Compound  Space group  Method  Excess of the least direct gap over the band gap by DD-r2SCANH [eV]
Cd3Te2Se  P3m1, #156  ML-DD-r2SCANH with spin-orbit coupling  0.00
Os4ZnGa6Si  P2, #3  ML-DD-r2SCANH with spin-orbit coupling  0.17
RbBBr4  Pmmm, #47  ML-DD-r2SCANH with spin-orbit coupling  0.03
Lu4Hf3O12  P-1, #2  ML-DD-r2SCANH with spin-orbit coupling  0.04
BeGa2SiN4  Pc  ML-DD-r2SCANH  0.00
Ca4Sr5Tl6N12  P-43m, #215  ML-DD-r2SCANH with spin-orbit coupling  0.01
ScAl(BO3)2  R-3, #148  ML-DD-r2SCANH with spin-orbit coupling  0.10
CuZn3O4  Cm, #8  ML-DD-r2SCANH with spin-orbit coupling  0.04
Mg4CdS5  R-3m, #166  ML-DD-r2SCANH with spin-orbit coupling  0.53
Ba2LaGaS5  Cmc21  ML-DD-r2SCANH with spin-orbit coupling  0.01
Sc3TlO6  R-3, #148  ML-DD-r2SCANH with spin-orbit coupling  0.17
SbPO4  P21/c  ML-DD-r2SCANH with spin-orbit coupling  0.10
YSbSi2As8Te6  P3  ML-DD-r2SCANH with spin-orbit coupling  0.17
P8O17  P21/m  ML-DD-r2SCANH with spin-orbit coupling  0.05
Sb3TeF4Br3  P3m1  ML-DD-r2SCANH with spin-orbit coupling  0.05
Sr2Mg3F10  C2/m  ML-DD-r2SCANH with spin-orbit coupling  0.00
SrGaAlTe4  I-4, #82  ML-DD-r2SCANH with spin-orbit coupling  0.28
RaAgCsGeS4  C2, #5  ML-DD-r2SCANH with spin-orbit coupling  0.23
Hf7ZrO16  I-4m2  ML-DD-r2SCANH with spin-orbit coupling  0.07
Cs2PbGe  I-42d, #122  ML-DD-r2SCANH with spin-orbit coupling  0.04
CsK2Au3As2  R-3m, #166  ML-DD-r2SCANH with spin-orbit coupling  0.01
NaSr2TcO6  P212121, #19  ML-DD-r2SCANH with spin-orbit coupling  0.01
C2H11N9O8  Cc, #9  ML-DD-r2SCANH with spin-orbit coupling  0.02
Na2Hf4TiPb2O13  P-1  ML-DD-r2SCANH with spin-orbit coupling  0.04